Values estimated by a neural network

Compound, Symmetry, Theory, G [GPa]
NiGe2P3, No. 44, ML-DFT-r2SCAN, 51